Neural-network predictions for real and hypothetical materials (not first-principles results).

When a Pt-for-Si substitution (Pt_{Si}) in tetragonal MgSiAs2 (magnesium silicon arsenide) [I-42d] is calculated with ML-HSE (remark: further charges may be stable), the (0/−) defect level above the top of the valence band is 1.05 eV.
We ran ML-HSE on an interstitial H atom (H_{i}) in orthorhombic SrY2S4 [Cmcm] (remark: further charges may be stable) and found that its (0/−) defect level above the top of the valence band is 2.30 eV.
When a vacant Se site (Va_{Se}) in monoclinic ordered CuErSe0.5S1.5 [C2] is calculated with ML-r²SCAN with HSE06 band edges (remark: further charges may be stable; 4f levels left out), the (0/−) defect level above the top of the valence band is 1.97 eV.
We ran ML-DD-RSH-CAM on a Li-for-Cd substitution (Li_{Cd}) in tetragonal CdSiSb2 [I-42d] (remark: further charges may be stable) and found that its (0/−) defect level above the top of the valence band is 0.00 eV.
We ran ML-HSE on Si on P's site in GaP [F-43m] (remark: further charges may be stable) and found that its (0/−) defect level above the top of the valence band is 0.21 eV.
We ran ML-DD-RSH-CAM on Cd vacancy in CdGaSeO [I212121] (remark: further charges may be stable) and found that its (0/−) defect level above the top of the valence band is 0.61 eV.
We ran ML-HSE on a Cr-for-Sc substitution (Cr_{Sc}) in monoclinic ScWN3 [P21/m] (remark: further charges may be stable) and found that its (0/−) defect level above the top of the valence band is 2.21 eV.
When a vacant Cd site (Va_{Cd}) in monoclinic Cd5(PO4)3Cl [P21/m] is calculated with ML-HSE (remark: further charges may be stable), the (0/−) defect level above the top of the valence band is 0.90 eV.
When an In-for-Sn substitution (In_{Sn}) in tetragonal ordered BeSn0.5Si0.5As2 [I-4] is calculated with ML-HSE (remark: further charges may be stable), the (0/−) defect level above the top of the valence band is 0.03 eV.
We ran ML-HSE on a Nb-for-Mo substitution (Nb_{Mo}) in monoclinic MgMoO4 (magnesium molybdate) [P2/c] (remark: further charges may be stable) and found that its (0/−) defect level above the top of the valence band is 1.04 eV.
When a Si-for-Te substitution (Si_{Te}) in rhombohedral KLaTe2 [R-3m] is calculated with ML-r²SCAN+rVV10 with HSE06 band edges (remark: further charges may be stable), the (0/−) defect level above the top of the valence band is 1.22 eV.
When an In-for-Si substitution (In_{Si}) in tetragonal SiS2 (silicon disulfide) [P42/nmc] is calculated with ML-HSE (remark: further charges may be stable), the (0/−) defect level above the top of the valence band is 0.60 eV.